Estimated by a model fitted to DFT

## Fm-3m LaTe(100) on P63/mmc AuSn(10-11)
surrogate r2SCAN+rVV10 results
work of separation per unit area: 1.4 J/m^2

## NbP(001) (I4_1md) on top of AgInO2(01-12) (R-3m)
surrogate r2SCAN+rVV10 results
remark: this method failed a lab check: work of separation
work of separation per unit area: 2.8 J/m^2

## Zr5Si3(10-10) (P6_3/mcm) on top of ZrRh3(100) (Pm-3m)
surrogate r2SCAN+rVV10 results
work of separation per unit area: 5.4 J/m^2

## CaCN2(01-12) (R-3m) on top of GaP(100) (F-43m)
surrogate r2SCAN+rVV10 results
work of separation per unit area: 0.8 J/m^2

## YCu5(0001) (P6/mmm) on top of LaCu2(0001) (P6/mmm)
surrogate r2SCAN+rVV10 results
work of separation per unit area: 3 J/m^2

## ZrO2(100) (P4_2/nmc) on top of AlGaN2(100) (Pmc2_1) [wurtzite (11-20)]
surrogate r2SCAN+rVV10 results
work of separation per unit area: 2.1 J/m^2

## Ga(010)/Ta2B(101) interface
surrogate r2SCAN+rVV10 results
remark: this method has passed no lab check, and failed one on pairs that react
interface separation energy: 3.8 J/m^2

## SrMg2N2(10-11) (P-3m1) on top of MnS(100) (Fm-3m)
surrogate r2SCAN+rVV10 results
work of separation per unit area: 1.1 J/m^2

## Zr5Ge3(10-10) (P6_3/mcm) on top of Ti5Se4(100) (I4/m)
surrogate r2SCAN+rVV10 results
work of separation per unit area: 1.7 J/m^2

## TbHg(100) (Pm-3m) on top of CaZn2As2(0001) (P-3m1)
surrogate r2SCAN+rVV10 results
remark: this method failed a lab check: work of separation
work of separation per unit area: 2 J/m^2

## WC(10-11) (P-6m2) on top of BiOBr(001) (P4/nmm)
surrogate r2SCAN+rVV10 results
remark: this method failed a lab check: work of separation
work of separation per unit area: 0.9 J/m^2

## TbTe(100) (Fm-3m) on top of ScNiSb(100) (F-43m)
surrogate r2SCAN+rVV10 results
remark: this method failed a lab check: work of separation
work of separation per unit area: 1.6 J/m^2

## Pm-3m ErMg(100) on Pm-3m TmMg(100)
surrogate r2SCAN+rVV10 results
work of separation per unit area: 2.7 J/m^2

## BaSnO3(100) (Pm-3m) on top of PbCl2(100) (Pnma)
surrogate r2SCAN+rVV10 results
work of separation per unit area: 0.6 J/m^2

## FeNi(101) (P4/mmm) on top of ZrS3(001) (P2_1/m)
surrogate r2SCAN+rVV10 results
remark: this method failed a lab check: work of separation
work of separation per unit area: 2 J/m^2

## YPt3(110) (Pm-3m) on top of TiSi2(001) (Fddd)
surrogate r2SCAN+rVV10 results
work of separation per unit area: 4.7 J/m^2

## ZnCl2(100) (Pna2_1) on top of NaI(100) (Fm-3m)
surrogate r2SCAN+rVV10 results
work of separation per unit area: 0.4 J/m^2

## P-3m1 Ti2O(01-11) on P63/mmc MoS2(0001)
surrogate r2SCAN+rVV10 results
remark: this method failed a lab check: work of separation
work of separation per unit area: 1.5 J/m^2

## PtGe(101) (Pnma) on top of Pb(111) (Fm-3m)
surrogate r2SCAN+rVV10 results
work of separation per unit area: 1.7 J/m^2

## FePt(100) (P4/mmm) on top of SrS(100) (Fm-3m)
surrogate r2SCAN+rVV10 results
remark: this method failed a lab check: work of separation
work of separation per unit area: 1 J/m^2

## Im-3m Ta(100) on R-3m SrCN2(01-12)
surrogate r2SCAN+rVV10 results
remark: this method failed a lab check: work of separation
work of separation per unit area: 1.2 J/m^2

## Pm-3m NdCd(110) on P6/mmm SrPd5(0001)
surrogate r2SCAN+rVV10 results
work of separation per unit area: 3.6 J/m^2

## PrMg2(100) (Fd-3m) on top of InP(110) (F-43m)
surrogate r2SCAN+rVV10 results
remark: this method failed a lab check: work of separation
work of separation per unit area: 2.1 J/m^2

## Ca(100) (Fm-3m) on top of SiO2(001) (P4_12_12)
surrogate r2SCAN+rVV10 results
remark: this method failed a lab check: work of separation
work of separation per unit area: 3 J/m^2

## R-3m RbLuSe2(0001) on P63mc MgTe(11-20)
surrogate r2SCAN+rVV10 results
work of separation per unit area: 0.2 J/m^2

## HfC(100) (Fm-3m) on top of WO3(001) (P4/nmm)
surrogate r2SCAN+rVV10 results
remark: this method failed a lab check: work of separation
work of separation per unit area: 1 J/m^2

## Ni3P(110) (I-4) on top of Na3OCl(110) (Pm-3m)
surrogate r2SCAN+rVV10 results
remark: this method failed a lab check: work of separation
work of separation per unit area: 0.9 J/m^2

## TiNiSn(110) (F-43m) on top of NaHoS2(10-14) (R-3m)
surrogate r2SCAN+rVV10 results
work of separation per unit area: 1.1 J/m^2

## Be(0001)/YB6(111) interface
surrogate r2SCAN+rVV10 results
remark: this method has passed no lab check, and failed one on pairs that react
interface separation energy: 2.4 J/m^2

## IrGe4(10-11) (P3_121) on top of InGaO3(0001) (P6_3/mmc)
surrogate r2SCAN+rVV10 results
remark: this method failed a lab check: work of separation
work of separation per unit area: 1.1 J/m^2

## InGaO3(0001) (P6_3/mmc) on top of ScAlN2(100) (Pmc2_1) [wurtzite (11-20)]
surrogate r2SCAN+rVV10 results
work of separation per unit area: 2.9 J/m^2

## BiVO4(010) (C2/c) on top of CaO2(001) (I4/mmm)
surrogate r2SCAN+rVV10 results
work of separation per unit area: 0.5 J/m^2